Properties predicted by machine learning for known or invented materials (not simulated directly):

KLuZnSe3 (Cmcm) by ML-r2SCAN -> ΔH<sub>f</sub> -1.59 eV atom⁻¹
CuMgAlTe<sub>3</sub> (#16), manganese-on-magnesium substitution (Mn<sub>Mg</sub>) by ML-HSE06 (remark: further charges may be stable) -> transition level ε(0/−1) measured from the VBM 1.94 eV